{"formula": "Na0.55Ti0.45Ox glass", "xc": "ML-r2SCAN with HSE06's shift", "remark": "a learned potential made the glass; this method failed a lab check", "estimated band gap energy by the Tauc method [eV]": 4.45}
{"formula": "amorphous Sn79Al12Ga9 oxide", "xc": "ML-r2SCAN with HSE06's shift", "remark": "a learned potential made the glass; this method failed a lab check", "estimated band gap energy by the Tauc method [eV]": 2.40}
{"formula": "Hf0.74Ta0.19Sc0.07Ox glass", "xc": "ML-r2SCAN with HSE06's shift", "remark": "a learned potential made the glass; this method failed a lab check", "estimated band gap energy by the Tauc method [eV]": 5.03}
{"formula": "TaNbLaOx glass (Ta:Nb:La = 80:12:8)", "xc": "ML-r2SCAN with HSE06's shift", "remark": "a learned potential made the glass; this method failed a lab check", "estimated band gap energy by the Tauc method [eV]": 4.53}
{"formula": "Ta-O-N glass (N/(N+O) = 0.44)", "xc": "ML-r2SCAN with HSE06's shift", "remark": "a learned potential made the glass; this method failed a lab check", "estimated band gap energy by the Tauc method [eV]": 3.23}
{"formula": "amorphous Si47Zn26Mo14B13 oxide", "xc": "ML-r2SCAN with HSE06's shift", "remark": "a learned potential made the glass; this method failed a lab check", "estimated band gap energy by the Tauc method [eV]": 4.39}
{"formula": "amorphous Zr51Si42Hf7 oxide", "xc": "ML-r2SCAN with HSE06's shift", "remark": "a learned potential made the glass; this method failed a lab check", "estimated band gap energy by the Tauc method [eV]": 5.47}
{"formula": "B0.74Si0.26Ox glass", "xc": "ML-r2SCAN with HSE06's shift", "remark": "a learned potential made the glass; this method failed a lab check", "estimated band gap energy by the Tauc method [eV]": 8.08}
{"formula": "Ge–Te–Se glass (38 at.% Ge, 40 at.% Te and 22 at.% Se)", "xc": "ML-r2SCAN with HSE06's shift", "remark": "a learned potential made the glass; this method failed a lab check", "estimated band gap energy by the Tauc method [eV]": 0.64}
{"formula": "hafnium zirconium silicon oxide glass (Zr/(Hf+Zr+Si) = 0.24, Si/(Hf+Zr+Si) = 0.2)", "xc": "ML-r2SCAN with HSE06's shift", "remark": "a learned potential made the glass; this method failed a lab check", "estimated band gap energy by the Tauc method [eV]": 5.44}
{"formula": "Si0.75Te0.13Ca0.12Ox glass", "xc": "ML-r2SCAN with HSE06's shift", "remark": "a learned potential made the glass; this method failed a lab check", "estimated band gap energy by the Tauc method [eV]": 4.80}
{"formula": "Ta0.64Ge0.23Ti0.13Ox glass", "xc": "ML-r2SCAN with HSE06's shift", "remark": "a learned potential made the glass; this method failed a lab check", "estimated band gap energy by the Tauc method [eV]": 4.59}
{"formula": "Ge–As–Se–S glass (19 at.% Ge, 18 at.% As, 59 at.% Se and 4 at.% S)", "xc": "ML-r2SCAN with HSE06's shift", "remark": "a learned potential made the glass; this method failed a lab check", "estimated band gap energy by the Tauc method [eV]": 1.71}
{"formula": "amorphous Hf48Se52", "xc": "ML-r2SCAN with HSE06's shift", "remark": "a learned potential made the glass; this method failed a lab check", "estimated band gap energy by the Tauc method [eV]": 2.60}
{"formula": "amorphous Zn59In24W17 oxide", "xc": "ML-r2SCAN with HSE06's shift", "remark": "a learned potential made the glass; this method failed a lab check", "estimated band gap energy by the Tauc method [eV]": 3.20}
{"formula": "Ge–Si–As–Se glass (10 at.% Ge, 20 at.% Si, 27 at.% As and 43 at.% Se)", "xc": "ML-r2SCAN with HSE06's shift", "remark": "a learned potential made the glass; this method failed a lab check", "estimated band gap energy by the Tauc method [eV]": 1.56}
{"formula": "Sr0.68Zr0.32Ox glass", "xc": "ML-r2SCAN with HSE06's shift", "remark": "a learned potential made the glass; this method failed a lab check", "estimated band gap energy by the Tauc method [eV]": 4.78}
{"formula": "amorphous Ta59Sr26Si11Zr4 oxide", "xc": "ML-r2SCAN with HSE06's shift", "remark": "a learned potential made the glass; this method failed a lab check", "estimated band gap energy by the Tauc method [eV]": 4.94}
{"formula": "amorphous Ge85Fe15 oxide", "xc": "ML-r2SCAN with HSE06's shift", "remark": "a learned potential made the glass; this method failed a lab check", "estimated band gap energy by the Tauc method [eV]": 4.69}
{"formula": "B0.69Si0.31Ox glass", "xc": "ML-r2SCAN with HSE06's shift", "remark": "a learned potential made the glass; this method failed a lab check", "estimated band gap energy by the Tauc method [eV]": 8.11}
{"formula": "Ta–As–Sb–Te glass (11 at.% Ta, 39 at.% As, 16 at.% Sb and 34 at.% Te)", "xc": "ML-r2SCAN with HSE06's shift", "remark": "a learned potential made the glass; this method failed a lab check", "estimated band gap energy by the Tauc method [eV]": 0.76}
{"formula": "aluminum lanthanum oxide glass (La/(Al+La) = 0.38)", "xc": "ML-r2SCAN with HSE06's shift", "remark": "a learned potential made the glass; this method failed a lab check", "estimated band gap energy by the Tauc method [eV]": 5.87}
{"formula": "amorphous As40Sn13Sc47", "xc": "ML-r2SCAN with HSE06's shift", "remark": "a learned potential made the glass; this method failed a lab check", "estimated band gap energy by the Tauc method [eV]": 1.94}
{"formula": "Al0.32Si0.26Y0.24La0.18Ox glass", "xc": "ML-r2SCAN with HSE06's shift", "remark": "a learned potential made the glass; this method failed a lab check", "estimated band gap energy by the Tauc method [eV]": 6.20}
{"formula": "Mg–As–S glass (22 at.% Mg, 25 at.% As and 53 at.% S)", "xc": "ML-r2SCAN with HSE06's shift", "remark": "a learned potential made the glass; this method failed a lab check", "estimated band gap energy by the Tauc method [eV]": 2.49}
{"formula": "amorphous B36Nb30Si21Al13 oxide", "xc": "ML-r2SCAN with HSE06's shift", "remark": "a learned potential made the glass; this method failed a lab check", "estimated band gap energy by the Tauc method [eV]": 4.60}
{"formula": "amorphous La47Zr44Al9 oxide", "xc": "ML-r2SCAN with HSE06's shift", "remark": "a learned potential made the glass; this method failed a lab check", "estimated band gap energy by the Tauc method [eV]": 5.28}
{"formula": "Si-Ca-O-N glass (cation ratio Si:Ca = 92:8, N/(N+O) = 0.33)", "xc": "ML-r2SCAN with HSE06's shift", "remark": "a learned potential made the glass; this method failed a lab check", "estimated band gap energy by the Tauc method [eV]": 5.43}
{"formula": "silicon germanium zirconium oxide glass (Ge/(Si+Ge+Zr) = 0.29, Zr/(Si+Ge+Zr) = 0.11)", "xc": "ML-r2SCAN with HSE06's shift", "remark": "a learned potential made the glass; this method failed a lab check", "estimated band gap energy by the Tauc method [eV]": 5.99}
{"formula": "amorphous Li48Sn34Ba18", "xc": "ML-r2SCAN with HSE06's shift", "remark": "a learned potential made the glass; this method failed a lab check", "estimated band gap energy by the Tauc method [eV]": 1.58}
{"formula": "In–Ge–Se glass (11 at.% In, 25 at.% Ge and 64 at.% Se)", "xc": "ML-r2SCAN with HSE06's shift", "remark": "a learned potential made the glass; this method failed a lab check", "estimated band gap energy by the Tauc method [eV]": 1.49}
{"formula": "Zr0.41Ti0.38Bi0.21Ox glass", "xc": "ML-r2SCAN with HSE06's shift", "remark": "a learned potential made the glass; this method failed a lab check", "estimated band gap energy by the Tauc method [eV]": 3.94}